Surrogate-model predictions

surrogate r2SCAN+rVV10 gives the NbTe4(100)/Mo3Al2C(110) interface an ideal work of separation of 1.5 J m⁻².
surrogate r2SCAN+rVV10 gives the Ti6Ge5(110)/Pt(111) interface an ideal work of separation of 4.7 J m⁻².
surrogate r2SCAN+rVV10 predicts that Pnma Ca2Si(100) on Fm-3m GeTe(100) has an ideal work of separation of 1.3 J m⁻².
surrogate r2SCAN+rVV10 gives the Fe(110)/ZrNi3(10-10) interface an ideal work of separation of 4.3 J m⁻².
surrogate r2SCAN+rVV10 gives Pa-3 PdSb2(111) on P63/mmc BN(0001) (remark: this method failed a lab check: work of separation) an ideal work of separation of 0.4 J m⁻².
surrogate r2SCAN+rVV10 gives the CuAl2(211)/KYS2(10-14) interface (remark: this method failed a lab check: work of separation) an ideal work of separation of 0.9 J m⁻².
surrogate r2SCAN+rVV10 gives Pnma Ru2Si(001) on Pnma LaGaO3(001) (remark: this method failed a lab check: work of separation) an ideal work of separation of 2.2 J m⁻².
surrogate r2SCAN+rVV10 predicts that Fm-3m Cu(110) on P63/mmc AgAlO2(10-10) (remark: this method failed a lab check: work of separation) has an ideal work of separation of 1.2 J m⁻².
surrogate r2SCAN+rVV10 gives Pm-3n V3Si(110) on P-421m BaS3(001) (remark: this method failed a lab check: work of separation) an ideal work of separation of 3.7 J m⁻².
surrogate r2SCAN+rVV10 gives the Nb3S4(11-20)/SiTe2(0001) interface an ideal work of separation of 0.6 J m⁻².
surrogate r2SCAN+rVV10 gives the GeSe(100)/KF(100) interface an ideal work of separation of 0.3 J m⁻².
surrogate r2SCAN+rVV10 predicts that the LaPb3(110)/TaNi3(001) interface has an ideal work of separation of 2.5 J m⁻².
surrogate r2SCAN+rVV10 gives the Ru5Si3(010)/HoS(100) interface an ideal work of separation of 2.5 J m⁻².
surrogate r2SCAN+rVV10 gives the Ti2AlC(0001)/CuAl(10-1) interface an ideal work of separation of 3.6 J m⁻².
surrogate r2SCAN+rVV10 predicts that the TiSi(110)/Na2HgO2(001) interface (remark: this method failed a lab check: work of separation) has an ideal work of separation of 1 J m⁻².
surrogate r2SCAN+rVV10 gives the SrTl(100)/InS(100) interface (remark: this method failed a lab check: work of separation) an ideal work of separation of 2.2 J m⁻².